Cu2HgGeS4 (space group Pmn21), interstitial N by ML-r2SCAN, against HSE06's band edges => ionisation energy of the defect's deepest level with respect to the closer band edge 0.431 eV
silver aluminium sulfide (space group R3̄m, rhombohedral), Cl-on-S substitution (Cl_S) by ML-HSE06 (remark: further charges may be stable) => (+1/0) level's depth below the conduction band minimum 0.08 eV
Be₄TaN₄ (space group P1̄, triclinic), at 300 K by ML-r²SCAN => volumetric heat capacity at constant volume 2.95 MJ/(m³ K)
MgAl4O7 (space group C2/c), at 300 K by ML-r²SCAN => Γ_4ph as a percentage of Γ_total for heat-carrying phonons 10.6
LiY(PO4)F (space group C2/m), at 300 K by ML-r²SCAN => thermal diffusivity α (lattice only) 1.39 mm²/s
ScY₇O₁₂ (space group I2₁2₁2₁, orthorhombic) by ML-r²SCAN => magnitude of the hydrostatic piezoelectric strain constant 0.09 pC/N
Li₅SnGe (space group R3m, rhombohedral) by ML-r²SCAN => vibrational free energy at 200 K 28.6 meV per atom
hexagonal WC(101̄0)/orthorhombic MoP₂(010) by ML-r2SCAN+rVV10 => contact potential difference (CPD) 0.54 eV
Ag2BiAlSe4 (space group I-4) by ML-r²SCAN => longitudinal elastic wave velocity (vl) 3.05 km/s
SmOsGe (space group I4/mmm, tetragonal) by ML-r²SCAN => optical absorption per unit volume of a small spherical particle in water between 400 and 700 nm 12.9 μm²/μm³
Sr5Tm2Nb4O20 (space group Pmn21) by ML-r²SCAN => c-axis electron effective mass 6.5 m_0
Ac₄Y₆Al₅N₅ (space group P6₃/mmc, hexagonal) by ML-r²SCAN => lowest bare plasma energy over all polarisations 1.19 eV
BaAu₂InSn (space group I4̄m2, tetragonal) by ML-r²SCAN => average interband contribution to Im(ε) in the 800–2500 nm range 30.0
Y₂PdPt₃Ga₄ (space group P4̄m2, tetragonal) by ML-r²SCAN => imaginary part of the dielectric constant due to interband transitions at 0.75 eV 58
Sb₄AsSe₃ (space group Pm3̄m, cubic) by ML-r²SCAN => net magnetic moment μ 0.000 μB per atom
RaPtMgO6 (space group Pnma) by ML-r²SCAN => vibrational free energy at 50 K 63.6 meV per atom
NaCrSeS (space group R3m, rhombohedral) by ML-r²SCAN => hole effective mass mh* in the (001) plane 1.98 m_0
Ni3CuSb2O9 (space group Cmc21) by ML-r2SCAN shifted to the HSE06 gap => predicted onset energy in excess of the band gap Eg 0.234 eV
Cu2Ag6Pd8O19 (space group C2/m) by ML-r²SCAN => absolute spin polarisation at the Fermi level 17.3 %
Ca9Ru4V5 (space group I4/mmm) by ML-r²SCAN => Debye temperature θD 260 K
CdSnAsP (space group Cc), Sb on Sn's site by ML-HSE06 (remark: further charges may be stable) => (+1/0) level's depth below the conduction band minimum 0.00 eV
MgY2Ir3 (space group P4/mmm) by ML-r²SCAN => optical absorption per unit volume of a small spherical particle in water between 400 and 700 nm 24.0 μm²/μm³
Mg₂InP₅N₁₀ (space group P1, triclinic) by ML-r²SCAN => IR intensity summed over all modes 23700 km/mol
Ba₂Nb₁₂Si₃B₆C (space group Cmcm, orthorhombic) by ML-r²SCAN => imaginary part of the dielectric function at 633 nm 19.9